ML-r²SCAN+rVV10 gives the Au(100)/1L-BiOCl contact a unrelaxed work of separation of 0.4 J/m². ML-PBEsol predicts that monoclinic NaCaZnAlS4 (110) in Pc has an ionization potential of 5.3 eV. ML-r²SCAN with HSE06 band edges predicts that an Au3Cu contact on AlN(10-10) (remark: this method failed a lab check) has an electron barrier of 3.2 eV. ML-r²SCAN with HSE06 band edges predicts that a Ta substitutional on B in monoclinic Sr3(BO3)P in P2_1 (remark: further charges may be stable) has a transition level above valence band (0/-1) of 2.5 eV. ML-r²SCAN+rVV10 with HSE06 band edges predicts that NbAs(001) on NiTiO3(0001) (remark: this method failed a lab check) has an electron barrier of 0.7 eV. ML-r2SCAN predicts that orthorhombic YSc2Po3 in Immm has a formation energy of -1.0 eV/atom. ML-r2SCAN predicts that tetragonal TlAgMgCdS4 (100) in I-4 has a surface energy of 0.6 J/m2. ML-r²SCAN+rVV10 with HSE06 band edges predicts that Mg2GeO4(111) covered by ZrSiO4(110) has a valence offset (film less substrate) of -0.5 eV. ML-r2SCAN predicts that the Sn_Zn–Zn_Sn double antisite in cubic CaZnSn in F-43m (charge: 0) has an energy to exchange two nearby atoms of 1.3 eV. ML-r²SCAN+rVV10 with HSE06 band edges predicts that KCl(100) covered by NaInSe2(10-14) has a valence offset (film less substrate) of 2.3 eV. ML-r²SCAN+rVV10 with HSE06 band edges gives HfSi2(010) on AlGaAs2(100) [zincblende (110)] (remark: this method failed a lab check) an electron barrier of 1.0 eV. ML-r2SCAN gives Ag2Pd2O7 in Imma a bulk modulus of 160 GPa.